Q: What does ML-r2SCAN give for Sn and Ti on each other's sites in TiSnO4 [I41md] (charge: 0)?
A: The formation energy of a close antisite pair is -0.21 eV.

Task: estimate the ML-r2SCAN result for the interchange of one V atom and one Zr atom in ZrVSi2O7 [C2] (charge: 0).
Answer: formation energy of a close antisite pair 1.34 eV

Q: What does ML-r²SCAN+U give for Nb and V on each other's sites in NbV3O8 [Cm] (charge: 0)?
A: The formation energy of a close antisite pair is -0.29 eV.

Task: estimate the ML-r2SCAN result for the interchange of one As atom and one V atom in Ag2VO2(AsO4) [P-1] (charge: 0).
Answer: formation energy of a close antisite pair 0.98 eV

Task: estimate the ML-r²SCAN+U result for the (W_Ca + Ca_W) defect complex in RaCa7W8O32 [C2] (charge: 0).
Answer: formation energy of a close antisite pair 4.65 eV

Task: estimate the ML-r2SCAN result for the (Mg_Ba + Ba_Mg) defect complex in BaMgGe [Pnma] (charge: 0).
Answer: formation energy of a close antisite pair 1.70 eV

Task: estimate the ML-r2SCAN result for the (Ga_Ni + Ni_Ga) defect complex in La3NiGaS7 [P63] (charge: 0).
Answer: formation energy of a close antisite pair 1.26 eV

Q: What does ML-r2SCAN give for the (Ca_Mg + Mg_Ca) defect complex in CaMgGeO4 [Pnma] (charge: 0)?
A: The formation energy of a close antisite pair is 0.79 eV.

Task: estimate the ML-r²SCAN+rVV10 result for the (H_O + O_H) defect complex in C12H17N3O2S [Pc] (charge: 0).
Answer: formation energy of a close antisite pair 1.36 eV

Task: estimate the ML-r2SCAN result for Ga and Ni on each other's sites in La3Ni4Ga4 [I-43m] (charge: 0).
Answer: formation energy of a close antisite pair 1.01 eV

Q: What does ML-r2SCAN give for the (Ag_Rh + Rh_Ag) defect complex in RhAg2Zn3 [Cmmm] (charge: 0)?
A: The formation energy of a close antisite pair is -0.03 eV.

Task: estimate the ML-r2SCAN result for the (Ni_Cu + Cu_Ni) defect complex in Ni2ZrCu [P63/mmc] (charge: 0).
Answer: formation energy of a close antisite pair 0.38 eV